ReS3F (P2/c, no. 13), at 300 K; ML-r2SCAN+rVV10; tunnelling percent of conductivity 3.3
Co6O5F7 (P1, no. 1), at 300 K; ML-r2SCAN+U; tunnelling percent of conductivity 7.4
Rb2TlF3 (C2/m), at 300 K; ML-r²SCAN; tunnelling percent of conductivity 26.4
MnPb3O8 (R-3m, no. 166), at 300 K; ML-r²SCAN; tunnelling percent of conductivity 3.4
Cs4K2CuSi2O8 (P4_2/mnm, no. 136), at 300 K; ML-r²SCAN; tunnelling percent of conductivity 27.0
SiTeSe (P1, no. 1), at 300 K; ML-r2SCAN+rVV10; tunnelling percent of conductivity 1.2
Ca2Sb2O7 (Fd-3m, no. 227), at 300 K; ML-r²SCAN; tunnelling percent of conductivity 4.3
Al3Cd4HgGe5As9P4 (P-1), at 300 K; ML-r²SCAN; tunnelling percent of conductivity 4.4
CoAl(LaO3)2 (R-3), at 300 K; ML-r2SCAN+U; tunnelling percent of conductivity 8.4
Sr2CaIrO6 (Fm-3m), at 300 K; ML-r²SCAN; tunnelling percent of conductivity 17.2
BeAl2CdTeAs4 (P2_1, no. 4), at 300 K; ML-r²SCAN; tunnelling percent of conductivity 1.2
MgAg2P4O12 (P4/nbm, no. 125), at 300 K; ML-r²SCAN; tunnelling percent of conductivity 26.8
BaMnVF7 (P-1, no. 2), at 300 K; ML-r2SCAN+U; tunnelling percent of conductivity 28.9
CuCrSnSe4 (R-3, no. 148), at 300 K; ML-r²SCAN; tunnelling percent of conductivity 2.5
Nd2Be2Zn6Se3O8 (P2/m, no. 10), at 300 K; ML-r2SCAN+rVV10; tunnelling percent of conductivity 12.8
double perovskite NaLa2TaO6, at 300 K; ML-r²SCAN; tunnelling percent of conductivity 18.8
In7FeO12 (C2/c, no. 15), at 300 K; ML-r²SCAN; tunnelling percent of conductivity 6.1
MnSe (P6_3/mmc, no. 194), at 300 K; ML-r²SCAN; tunnelling percent of conductivity 6.7
As2F (P1, no. 1), at 300 K; ML-r2SCAN+rVV10; tunnelling percent of conductivity 7.3
CuBi5Se8 (C2, no. 5), at 300 K; ML-r²SCAN; tunnelling percent of conductivity 29.1
Rb4Ga2Si5S11 (P-1, no. 2), at 300 K; ML-r²SCAN; tunnelling percent of conductivity 25.5
Na2MnS3 (Pnma), at 300 K; ML-r²SCAN; tunnelling percent of conductivity 20.6
HgPtF6 (R-3, no. 148), at 300 K; ML-r²SCAN; tunnelling percent of conductivity 16.5
NdY15O24 (R3m, no. 160), at 300 K; ML-r²SCAN; tunnelling percent of conductivity 6.9
BaBrF (P4/nmm, no. 129), at 300 K; ML-r2SCAN+rVV10; tunnelling percent of conductivity 3.6
GdY3As4O16 (C222, no. 21), at 300 K; ML-r²SCAN; tunnelling percent of conductivity 6.2
olivine-type Na2ZnCl4, at 300 K; ML-r2SCAN+rVV10; tunnelling percent of conductivity 23.0
CdBeSn2P4 (I-4), at 300 K; ML-r²SCAN; tunnelling percent of conductivity 0.0
Sr2GaSbO6 (R3, no. 146), at 300 K; ML-r²SCAN; tunnelling percent of conductivity 14.9
FeRuO4 (I41md), at 300 K; ML-r2SCAN+U; tunnelling percent of conductivity 2.8
Gd3Al4SiO11N (F222, no. 22), at 300 K; ML-r²SCAN; tunnelling percent of conductivity 10.8
CdZnSbAs (P2_12_12_1, no. 19), at 300 K; ML-r2SCAN+rVV10; tunnelling percent of conductivity 10.4